Within ML-r2SCAN+rVV10, amorphous La95Ir5 oxynitride with 50% N (remark: a learned potential made the glass) is found to have an E_form of -2.4 eV atom⁻¹.
amorphous Si₀.₆₉Y₀.₂₁Ca₀.₁O₁.₇₉₅ was studied in ML-r2SCAN+rVV10 (remark: a learned potential made the glass), where its E_form equals -3.2 eV atom⁻¹.
Within ML-r2SCAN, amorphous Ti₅₆Zr₄₄ (remark: a learned potential made the glass) is found to have an E_form of 0.1 eV atom⁻¹.
amorphous Ge13S55Se25In7 was studied in ML-r2SCAN+rVV10 (remark: a learned potential made the glass), where its E_form equals -0.1 eV atom⁻¹.
amorphous C–H (85 at.% C and 15 at.% H, mass density 2.343 g cm⁻³) was studied in ML-r2SCAN+rVV10 (remark: a learned potential made the glass), where its E_form equals 0.5 eV atom⁻¹.
Within ML-r2SCAN, amorphous Fe33B30Co37 (remark: a learned potential made the glass) is found to have an E_form of 0.0 eV atom⁻¹.
amorphous B29Y27Sb23Zr21 oxide was studied in ML-r2SCAN+rVV10 (remark: a learned potential made the glass), where its E_form equals -2.9 eV atom⁻¹.
Within ML-r2SCAN, amorphous Ni76Zr10N14 (remark: a learned potential made the glass) is found to have an E_form of -0.1 eV atom⁻¹.